Estimated by a model fitted to DFT

| compound | theory | remark | work of separation [J/m²] |
|---|---|---|---|
| Ni3C(11-23) (R-3c) grown on ErMg(100) (Pm-3m) | estimated r2SCAN+rVV10 | - | 4 |
| BaSrTi2O6(110) (I4mm) [perovskite (100)] grown on SrSnO3(010) (Pnma) | estimated r2SCAN+rVV10 | - | 2.98 |
| PtSi(100) (Pnma) grown on ZnTe(110) (F-43m) | estimated r2SCAN+rVV10 | this method failed a lab check: work of separation | 1.18 |
| TaO2(100) (P42/mnm) grown on Li(111) (Im-3m) | estimated r2SCAN+rVV10 | - | 1.37 |
| Zn2V2O7(111) (C2/m) grown on CaGeN2(110) (I-42d) | estimated r2SCAN+rVV10 | - | 1.35 |
| SiO2(101) (I-42d) grown on MgTiO3(0001) (R-3) | estimated r2SCAN+rVV10 | - | 2.04 |
| NdTe(100) (Fm-3m) grown on AgGaTe2(110) (I-42d) | estimated r2SCAN+rVV10 | this method failed a lab check: work of separation | 0.8 |
| PdCu3(100) (Pm-3m) grown on CaS(100) (Fm-3m) | estimated r2SCAN+rVV10 | this method failed a lab check: work of separation | 1.13 |
| NiB(111) (Cmcm) grown on ScGe(001) (Cmcm) | estimated r2SCAN+rVV10 | - | 2.57 |
| Ti3Ge(110) (I-4) grown on AlN(10-10) (P63mc) | estimated r2SCAN+rVV10 | this method failed a lab check: work of separation | 2.68 |
| FeNi(001) (P4/mmm) grown on Ti2Se(100) (Pnnm) | estimated r2SCAN+rVV10 | - | 3.79 |
| Sr2Ru3O10(100) (C2/m) grown on In(110) (I4/mmm) | estimated r2SCAN+rVV10 | - | 1.61 |
| Au(001) on HfO2(110) (polar orthorhombic hafnia type) | estimated r2SCAN+rVV10 | this method failed a lab check: a work of adhesion's change between two substrates | 1.12 |
| PdTe(10-10) (P63/mmc) grown on Os(0001) (P63/mmc) | estimated r2SCAN+rVV10 | - | 2.6 |
| Pm-3m LaPb3(111) on P4/nmm LaOF(101) | estimated r2SCAN+rVV10 | this method failed a lab check: work of separation | 0.76 |
| Th(110) (Fm-3m) grown on Mo3B2(201) (P4/mbm) | estimated r2SCAN+rVV10 | - | 3.32 |
| Pmmn Cu3Ge(001) on P6/mmm TaB2(10-11) | estimated r2SCAN+rVV10 | - | 2.59 |
| YPt2(111) (Fd-3m) grown on K2Se(111) (Fm-3m) | estimated r2SCAN+rVV10 | this method failed a lab check: work of separation | 1.11 |
| Pnnm OsP2(010) on R-3m Sr3P2O8(01-15) | estimated r2SCAN+rVV10 | - | 0.71 |
| Mo3B2(201) (P4/mbm) grown on V8N(110) (P42/mnm) | estimated r2SCAN+rVV10 | - | 4.91 |
| BaPd(010) (Cmcm) grown on W5Si3(110) (I4/mcm) | estimated r2SCAN+rVV10 | - | 1.74 |
| P21/c Co2Al9(001) on Fm-3m ScSe(100) | estimated r2SCAN+rVV10 | - | 1.6 |
| LaRh(111) (Cmcm) grown on TiSi2(010) (Cmcm) | estimated r2SCAN+rVV10 | - | 2.98 |
| YP(100) (Fm-3m) grown on Na(100) (Im-3m) | estimated r2SCAN+rVV10 | - | 0.66 |
| GaP(100) (F-43m) grown on La2Si2O7(011) (P21/c) | estimated r2SCAN+rVV10 | - | 1.36 |
| InSb(110) (F-43m) grown on SnO2(100) (P42/mnm) | estimated r2SCAN+rVV10 | - | 0.82 |
| Ba(110) on VSi-terminated A15-structured V3Si(001) | estimated r2SCAN+rVV10 | this method has passed no lab check, and failed one on pairs that react | 2.02 |
| Cs(100) (Im-3m) grown on ZnGa2O4(100) (Fd-3m) | estimated r2SCAN+rVV10 | this method failed a lab check: work of separation | 1.58 |
| CoGe(110) (C2/m) grown on W(100) (Im-3m) | estimated r2SCAN+rVV10 | - | 5.08 |
| ScAs(100) (Fm-3m) grown on ScPt3(100) (Pm-3m) | estimated r2SCAN+rVV10 | - | 3.02 |
| I4/mmm In(001) on Fm-3m SrF2(110) | estimated r2SCAN+rVV10 | this method failed a lab check: work of separation | 0.34 |
| Zr3Te(110) (I-4) grown on ZnS(100) (F-43m) | estimated r2SCAN+rVV10 | this method failed a lab check: work of separation | 3.21 |